Estimated by a model fitted to DFT

* PdSb2(100) [Pa-3] covered by Ta2Se3(10-1) [P21/m]: ML-predicted r2SCAN+rVV10 work of separation 0.53 J/m^2
* Ag3Sn(001) [Pmmn] covered by Th(111) [Fm-3m]: ML-predicted r2SCAN+rVV10 work of separation 2.37 J/m^2
* R-3m NaYS2(0001) on R-3m Ba2PCl(0001): ML-predicted r2SCAN+rVV10 work of separation 0.15 J/m^2
* In(110) [I4/mmm] covered by Ir3Si(101) [I4/mcm]: ML-predicted r2SCAN+rVV10 work of separation 2.77 J/m^2
* RhTe(10-10) [P63/mmc] covered by Pd3Sn(111) [Pm-3m]: ML-predicted r2SCAN+rVV10 work of separation 1.41 J/m^2
* AgI(110) [F-43m] covered by TaAs2(10-1) [C2/m]: ML-predicted r2SCAN+rVV10 (remark: this method failed a lab check: work of separation) work of separation 0.42 J/m^2
* film of RuAl(110) on MgCO3(10−14): ML-predicted r2SCAN+rVV10 (remark: this method failed a lab check: a work of adhesion's change between two substrates) work of separation 0.56 J/m^2
* film of Cu(111) on β-silicon nitride-structured Si3N4(0001): ML-predicted r2SCAN+rVV10 (remark: this method failed its lab check) work of separation 1.5 J/m^2